Estimated by a model fitted to DFT

hexagonal Zr (10-11) deposited on tetragonal Ba2PbO4 (112) by surrogate r2SCAN+rVV10 (remark: this method failed a lab check: work of separation) -> work of separation W_sep 4.04 J m⁻²
hexagonal WC (10-11) deposited on tetragonal TlInTe2 (100) by surrogate r2SCAN+rVV10 (remark: this method failed a lab check: work of separation) -> work of separation W_sep 1.6 J m⁻²